Estimates for ideal, clean interfaces

- R3̄m Ge₄As₂Te₇(0001)/Fm3̄m SrO(100): ML-r2SCAN+rVV10 ideal work of separation 0.39 J/m^2
- Pm3̄m RuAl(110)/Pm3̄m LiTl(110): ML-r2SCAN+rVV10 ideal work of separation 2.4 J/m^2
- Fm-3m Yb(100) on I4/mmm K2MgH4(001): ML-r2SCAN+rVV10 (remark: this method failed a lab check: work of separation) ideal work of separation 0.45 J/m^2
- I4/mmm TiH₂(101)/P6₃/mmc Pm(0001): ML-r2SCAN+rVV10 ideal work of separation 1.98 J/m^2
- P6₃/mmc NiSb(0001)/Pnma BaCl₂(001): ML-r2SCAN+rVV10 (remark: this method failed a lab check: work of separation) ideal work of separation 0.93 J/m^2
- P2₁/c MoO₂(100)/Pm3̄m ZrIr₃(111): ML-r2SCAN+rVV10 ideal work of separation 2.58 J/m^2
- In(101)–YSi(111) interface: ML-r2SCAN+rVV10 (remark: this method has passed no lab check, and failed one on pairs that react) ideal work of separation 1.35 J/m^2
- Ca(001)–Al-ended Ti₂AlN(0001) interface: ML-r2SCAN+rVV10 (remark: this method has passed no lab check, and failed one on pairs that react) ideal work of separation 1.57 J/m^2
- I4/mmm In(110) on I4/mmm Ba2ZrO4(001): ML-r2SCAN+rVV10 (remark: this method failed a lab check: work of separation) ideal work of separation 0.65 J/m^2
- F4̄3m AgI(110)/P4₂/mnm SnO₂(100): ML-r2SCAN+rVV10 ideal work of separation 0.47 J/m^2
- CuAu(101) on LiTaO3(10−10) (lithium niobate structure): ML-r2SCAN+rVV10 (remark: this method failed a lab check: a work of adhesion's change between two substrates) ideal work of separation 0.79 J/m^2
- I4̄2d CuAlS₂(110)/Fm3̄m Cs₂TeCl₆(110): ML-r2SCAN+rVV10 ideal work of separation 0.41 J/m^2
- P63/mmc TlInS2(0001) on P-3m1 Pr2O2S(0001): ML-r2SCAN+rVV10 ideal work of separation 0.32 J/m^2
- I4₁/amd Sn(100)/Pm3̄m AuZn(110): ML-r2SCAN+rVV10 ideal work of separation 1.4 J/m^2
- R3̄m PdCoO₂(0001)/Cmcm Pd₃S(111): ML-r2SCAN+rVV10 ideal work of separation 3.3 J/m^2
- Pm-3m FeNi3(111) on I4/mmm WSi2(101): ML-r2SCAN+rVV10 ideal work of separation 4.39 J/m^2